ML estimates for known or invented materials (not calculations).

With an ML model of a dielectric-dependent hybrid + spin-orbit coupling, we obtain for β-Al0.5Ga1.5O3/β-Al0.5In0.5GaO3 on β-Al0.5In0.25Ga1.25O3(001) (remark: this method failed a lab check) a VBO (β-Al0.5Ga1.5O3 − β-Al0.5In0.5GaO3) of -0.17 eV.